Rough figures, taken from calculations and perturbed at random

- monoclinic ordered Hf₀.₅Zr₀.₅O₂ [No. 7], Sr–vacancy defect pair (Sr_Hf–V_O), an ordered alloy: approximate HSE06 (remark: the host may rearrange around Sr_Hf–v_O(+2)) binding energy of the complex ((Sr_Hf–V_O)⁺² from Sr_Hf⁰ + V_O⁺², energy released on pairing) 0.88 eV
- wurtzite GaN [P63mc], C on Ga's site next to Sc on Ga's site: approximate HSE06 binding energy of the complex ((C_Ga–Sc_Ga)⁺² from C_Ga⁺² + Sc_Ga⁰, energy released on pairing) 0.66 eV
- diamond cubic silicon [No. 227], Sn–Fe defect pair (Sn_Si–Feᵢ): approximate HSE06 binding energy of the complex ((Sn_Si–Feᵢ)⁰ from Sn_Si⁰ + Feᵢ⁰, energy released on pairing) 0.21 eV
- zinc-blende gallium arsenide, Cu–Ga defect pair (Cu_Ga–Ga_As): approximate HSE06 (remark: Cu_Ga–Ga_As can rearrange into a lower defect) binding energy of the complex ((Cu_Ga–Ga_As)⁻² from Cu_Ga⁻¹ + Ga_As⁻¹, energy released on pairing) 1.14 eV
- beta-Ga2O3 [C2/m], Zr on Ga's site next to interstitial H: approximate HSE06 binding energy of the complex (Fermi level at the host's own trapped hole's level, energy released on pairing) -0.14 eV
- wurtzite aluminum nitride, Y–vacancy defect pair (Y_Al–V_Al): approximate HSE06 (remark: Y_Al–v_Al can rearrange into a lower defect; v_Al can rearrange into a lower defect) binding energy of the complex (E_F at the CBM, energy released on pairing) 0.83 eV
- tetragonal zirconium silicate [No. 141], F–N defect pair (F_O–N_O): approximate HSE06 binding energy of the complex (E_F at midgap, energy released on pairing) 0.44 eV
- 4H-silicon carbide, Al–F defect pair (Al_Si–F_C): approximate HSE06 binding energy of the complex ((Al_Si–F_C)⁺² from Al_Si⁻¹ + F_C⁺³, energy released on pairing) 2.06 eV